Neural-network predictions for real and hypothetical materials:

## AlCdRbF6 [Imma]
ML-r²SCAN results
hole effective mass m_p*: 4.0 m_0

## Ti0.6Sc0.4O1.31N0.33/GaN insulator-semiconductor interface
ML-r2SCAN with hybrid band edges results
remark: a learned potential made the glass; this method failed a lab check
conduction band offset (CBO, barrier for electrons): 0.49 eV

## Cs6K3RbCl2O12 [Cmm2]
ML-r²SCAN results
m_e*: 0.92 m_0

## amorphous S71Y29 oxynitride with 20% N
an ML model of a learned potential results
mass density (ρ): 3.68 g/cm3